| formula | symmetry | case | functional | remark | result |
|---|---|---|---|---|---|
| HfZrO4 | P-1 | N on O's site | ML-HSE06 | further charges may be stable | transition level above valence band (+1/0) 1.80 eV |
| GaLa3N4 | Cm, No. 8 | nitrogen vacancy (V_N) diffusion, ion charge: -3, path: the easiest | ML-HSE06 on a learned potential's paths | - | migration barrier 1.09 eV |